Estimates for ideal, clean interfaces

Crystal & Method & Remark & Work of separation [J/m2] \\
\hline
Im$\bar{3}$m Li(100) covered by P4/nmm TaMoN(001) & ML-estimated r2SCAN+rVV10 & - & 1.5 \\
P4$_{2}$/nmc HfO$_{2}$(001) covered by Fm$\bar{3}$m ZrB$_{12}$(110) & ML-estimated r2SCAN+rVV10 & this method failed a lab check: work of separation & 2 \\
film of Na(110) on Pd$_{2}$Si(10$\bar{1}$1) (Fe2P type) & ML-estimated r2SCAN+rVV10 & this method has passed no lab check, and failed one on pairs that react & 1.5 \\
R-3m MoB2(01-12) on Pm-3m Ti3AlN(100) & ML-estimated r2SCAN+rVV10 & - & 3.9 \\
R32 Ni$_{3}$S$_{2}$(21$\bar{3}$1) covered by P6/mmm TaB$_{2}$(10$\bar{1}$2) & ML-estimated r2SCAN+rVV10 & - & 2.5 \\
P63/mmc V2AlC(10-10) on P63/mmc Al5C3N(0001) & ML-estimated r2SCAN+rVV10 & this method failed a lab check: work of separation & 1.1 \\
Pnma ZrPtGe(001) covered by P4/mmm BaNb$_{4}$O$_{6}$(001) & ML-estimated r2SCAN+rVV10 & - & 1.5 \\
P-3m1 TiS2(0001) on Pnma Ca2Ge(001) & ML-estimated r2SCAN+rVV10 & - & 1.4 \\